At the ML-hybrid DFT (HSE06) level, BiO₆RhW in #143 shows a below-gap reflectance of 0.179.
According to ML-hybrid DFT (HSE06), Te₆V₂W in #156 has a below-gap reflectance of 0.361.
At the ML-r²SCAN+U and HSE06 level, AlN₆Ta₃ in #115 shows a below-gap reflectance of 0.239.
According to ML-hybrid DFT (HSE06), Br₃Cl₂₁Li₈Re₄ in #2 has a below-gap reflectance of 0.086.
According to ML-hybrid DFT (HSE06), CaF₈NiZn₂ in #82 has a below-gap reflectance of 0.0409.
According to ML-hybrid DFT (HSE06), Ga₂O₂S₂Sr in #66 has a below-gap reflectance of 0.109.
At the ML-r²SCAN+U and HSE06 level, Li₂N₂Th in #164 shows a below-gap reflectance of 0.173.
According to ML-hybrid DFT (HSE06), Bi₂GaO₆Y in #14 has a below-gap reflectance of 0.158.
At the ML-r²SCAN+U and PBEsol+U level, SrFeYbO6 in P312 shows a below-gap reflectance of 0.231.
According to ML-r²SCAN and r²SCAN+rVV10, molybdenum oxide tetrafluoride in #79 has a below-gap reflectance of 0.0569.
At the ML-DFT (r2SCAN) level, Cu₂O₁₆Zr₇ in #148 shows a below-gap reflectance of 0.166.
At the ML-r²SCAN and HSE06 level, LiLa2ReO6 in P21/c shows a below-gap reflectance of 0.137.
According to ML-DFT (r2SCAN), Ba₂O₃Ra in #164 has a below-gap reflectance of 0.108.
At the ML-r²SCAN and r²SCAN+rVV10 level, Mg3Al2Ge3Ir3Se9 in Pm shows a below-gap reflectance of 0.270.
According to ML-hybrid DFT (HSE06), PdTiBr4 in I41md has a below-gap reflectance of 0.147.
At the ML-hybrid DFT (HSE06) level, ordered Mg₀.₂Zn₀.₈S in #156 shows a below-gap reflectance of 0.140.
At the ML-hybrid DFT (HSE06) level, CsCo(HCO₂)₃ in #182 shows a below-gap reflectance of 0.0472.
According to ML-hybrid DFT (HSE06), ordered Mg₀.₅Hg₀.₅Te in #156 has a below-gap reflectance of 0.219.
At the ML-DFT (r2SCAN) level, PtHfO4 in I41md shows a below-gap reflectance of 0.194.
At the ML-r²SCAN+rVV10 and PBEsol+U level, CrHo₂S₄ in #29 shows a below-gap reflectance of 0.279.
According to ML-DFT (r2SCAN), BaCuSeF in C222 has a below-gap reflectance of 0.159.
According to ML-hybrid DFT (HSE06), In₂NiO₄ in #227 has a below-gap reflectance of 0.111.
According to ML-hybrid DFT (HSE06), PtGeO4 in I41md has a below-gap reflectance of 0.168.
At the ML-hybrid DFT (HSE06) level, CrCsF₆ in #148 shows a below-gap reflectance of 0.0435.